# Approximate values from a learned model (not first-principles results)

crystal  symmetry  system  functional  remark  result
Y3Hf6Zr12N8  R-3m  -  ML-r²SCAN  -  estimated energy gap 0.00 eV
Sr2Au4AlGe3  P4mm  -  ML-r²SCAN  -  bulk modulus B 82 GPa
(0001) ZrCl surface  R-3m  -  ML-RPBE  -  ΔE_ads(OH) at the RPBE level 0.79 eV
Ag2InAlSe4  I-4  Ca dopant on an In site (CaIn), in the growth that favours it most  ML-r2SCAN+rVV10 with HSE06 band edges  further charges may be stable  defect formation enthalpy with the Fermi energy at midgap 1.04 eV
(110) NaLi2S6N3 surface  Cmm2  from the bulk band edges  ML-HSE  -  E_vac − E_VBM 6.09 eV
CoAl(110) deposited on Al2SiO5(001)  -  -  ML-r2SCAN+rVV10  this method failed a lab check  work of separation (WoS) 0.97 J/m²
amorphous B45Ti34Sr15Hf6 oxide  -  -  ML-r2SCAN+rVV10  a learned potential made the glass  Young's modulus 72 GPa
crystalline HfNbN2/a-ZrO2 gate stack  -  -  ML-r²SCAN  a learned potential made the glass  W_sep (unrelaxed) 1.81 J/m²
(103) BaSrF4 surface  P4/mmm  -  ML-r²SCAN  -  surface energy σ 0.44 J/m²
SrMg2As2(0001) [P-3m1] covered by Pt(111) [Fm-3m]  -  -  ML-r2SCAN+rVV10 with HSE06 band edges  this method failed a lab check  n-type SBH 0.84 eV
Bi(0001) deposited on BaO(110)  -  -  ML-r2SCAN+rVV10 with HSE06 band edges  -  n-type SBH 0.85 eV
Sr2Rh9As6  P6/mmm  -  ML-r²SCAN  -  bulk modulus B 153 GPa